compound & symmetry & theory & static εr \\
\hline
CdInGaSe4 & I-4 & ML-r2SCANh & 9.5 \\